Approximate values: calculated results with some random noise added.

The approximate PBE0 data give the Eb (Ga_Zn⁺ + Hf_In⁺ -> (Ga_Zn-Hf_In)²⁺, > 0 is attractive) for the Hf–Ga complex (Hf_In–Ga_Zn) in GaInO4Zn (P2/m, alloy with ordered site occupancy) as about -0.36 eV.
Approximate PBE0 Eb (Sc_Hf⁻ + Si_Hf⁰ -> (Sc_Hf-Si_Hf)⁻, > 0 is attractive) for Sc on Hf's site next to Si on Hf's site in HfZrO4 (Pc, an ordered alloy): 0.15 eV.
[approximate PBE0] The Eb (Cl_O⁺ + Ta_Zr⁺ -> (Cl_O-Ta_Zr)²⁺, > 0 is attractive) for the Ta–Cl complex (Ta_Zr–Cl_O) in baddeleyite (O2Zr) is about -0.19 eV.
Within the approximate DFT-r2SCAN approximation, the Eb (In_Ga⁰ + V_Ga⁻ -> (In_Ga-V_Ga)⁻, > 0 is attractive) for the vacancy–In complex (V_Ga–In_Ga) in AsGa (remark: In_Ga–v_Ga can rearrange into a lower defect; v_Ga can rearrange into a lower defect) takes the value 0.6 eV.
If approximate PBE0 is used for a vacancy of O next to a vacancy of O in Si2N2O (Cmc21), the resulting Eb (V_O⁰ + V_O⁰ -> (V_O-V_O)⁰, > 0 is attractive) is -0.22 eV.
The table lists the approximate DFT-HSE06 Eb (F_i⁻ + H_i⁺ -> (F_i-H_i)⁰, > 0 is attractive) for interstitial F next to interstitial H in diamond-cubic Ge (Fd-3m) as 0.6 eV.
For the Eb (Mg_Si⁻ + Si_N⁺ -> (Mg_Si-Si_N)⁰, > 0 is attractive) for the Si–Mg complex (Si_N–Mg_Si) in beta-N4Si3, the approximate DFT-r2SCAN value is about 3.0 eV.
Within approximate PBE0, the Eb (Mg_Hf⁺ + Sn_Hf⁺ -> (Mg_Hf-Sn_Hf)²⁺, > 0 is attractive) for the Sn–Mg complex (Sn_Hf–Mg_Hf) in monoclinic HfO2 (remark: the host may rearrange around Mg_Hf–Sn_Hf(+2); the host may rearrange around Mg_Hf(+1)) comes to about 0.59 eV.
The approximate DFT-HSE06 functional places the Eb (EF at the CBM, > 0 is attractive) for Si on Al's site next to interstitial H in α-Al2O3 (R-3c) (remark: Si_Al–H_i(-2) has rearranged away from the named sites; some electrons of Si_Al(-3) may be the host's own) at 1.00 eV.
The approximate DFT-HSE06 value of the Eb (EF at midgap, > 0 is attractive) for Zn on In's site next to Zn on In's site in zinc-blende InP (F-43m) is about -0.7 eV.
